Machine-learning estimates.

## Ga3Si2Sn8P6Au3Se6 (P3m1, trigonal)
ML-r2SCAN+rVV10 results
electron mass (in the ab plane): 0.21 m_e

## Cd2GeTe4 (I-4, tetragonal)
ML-DFT (r2SCAN) results
electron mass (in the ab plane): 0.22 m_e

## Cs2MnF6 (cesium hexafluoromanganate(IV)) (P63mc, hexagonal)
ML-r2SCAN+U results
electron mass (in the ab plane): 21 m_e

## UAg7Ru3Br24 (I-4, tetragonal)
ML-r2SCAN+rVV10 results
electron mass (in the ab plane): 12 m_e

## Sr3IO6 (R-3, rhombohedral)
ML-DFT (r2SCAN) results
electron mass (in the ab plane): 1.4 m_e

## Rb2AuF5 (I4mm, tetragonal)
ML-r2SCAN+rVV10 results
electron mass (in the ab plane): 5 m_e

## Ga2CO (I-42d, tetragonal)
ML-DFT (r2SCAN) results
electron mass (in the ab plane): 0.18 m_e

## KLiS (P4/nmm, tetragonal)
ML-r2SCAN+rVV10 results
electron mass (in the ab plane): 0.4 m_e

## Ba5Gd8Hg4O21 (I4/m, tetragonal)
ML-DFT (r2SCAN) results
electron mass (in the ab plane): 1.2 m_e

## BaMo(PO4)2 (P-3, trigonal)
ML-r2SCAN+U results
electron mass (in the ab plane): 8 m_e

## Ba2Pd3O8 (R-3m)
ML-DFT (r2SCAN) results
electron mass (in the ab plane): 2.6 m_e

## Rb2ZrMgBi2 (P-4m2, tetragonal)
ML-r2SCAN+rVV10 results
electron mass (in the ab plane): 0.8 m_e

## TlIn2ScO6 (R3, rhombohedral)
ML-DFT (r2SCAN) results
electron mass (in the ab plane): 0.3 m_e

## C6H12AsN3O (R3m, rhombohedral)
ML-r2SCAN+rVV10 results
electron mass (in the ab plane): 1.7 m_e

## ZnCoS2 (P-4m2)
ML-r2SCAN+rVV10 results
electron mass (in the ab plane): 2.6 m_e

## KLiIn2IBr2Cl (P4mm, tetragonal)
ML-r2SCAN+rVV10 results
electron mass (in the ab plane): 0.3 m_e

## Sc5AgTe8 (I-4, tetragonal)
ML-r2SCAN+rVV10 results
electron mass (in the ab plane): 1.2 m_e

## Rb2PtO2 (I4/mmm, tetragonal)
ML-DFT (r2SCAN) results
electron mass (in the ab plane): 21 m_e

## La5AgS8 (I-4, tetragonal)
ML-r2SCAN+rVV10 results
electron mass (in the ab plane): 1.0 m_e

## Na3Fe2Cl9 (P63/mmc, hexagonal)
ML-r2SCAN+U+rVV10 results
electron mass (in the ab plane): 13 m_e

## RbNpS2 (R-3m, rhombohedral)
ML-r2SCAN+rVV10 results
electron mass (in the ab plane): 0.4 m_e

## Na8RhO6 (R-3, rhombohedral)
ML-DFT (r2SCAN) results
electron mass (in the ab plane): 14 m_e

## LaHAt2 (R3m, rhombohedral)
ML-r2SCAN+rVV10 results
electron mass (in the ab plane): 1.2 m_e

## Cs2KAuCl6 (I4/mmm, tetragonal)
ML-r2SCAN+rVV10 results
electron mass (in the ab plane): 2.5 m_e